copper containing dissolved gold at 900 kelvin / ML-r²SCAN / free energy change per solute atom on segregation from the bulk to grain boundaries: -0.32 eV
hexagonal SrCaSn3O8 (space group P-6m2, #187), tin on the calcium site (SnCa) / ML-DD-RSH-CAM (remark: further charges may be stable) / (+/0) thermodynamic transition level above the valence band edge: 4.04 eV
junction between InAs and MgSe, coherently strained to (001)-oriented GaSb / ML-HSE06 + SOC (remark: this method failed a lab check) / conduction band offset (second layer relative to the first layer): 1.35 eV
triclinic K3Zn4InF12 (space group P-1, #2) / ML-r2SCAN+rVV10 / mh: 2.44 mₑ